ML-DFT (r2SCAN) predicts that Ba3Zn3Ga3N7 [#5] (at 300 K) has an isochoric heat capacity Cv of 2.28 MJ/(m³ K).
ML-DFT (r2SCAN) gives Sr3Ca3ZrCo12Ni5 [P-6m2] a V/N of 17.2 Å3/atom.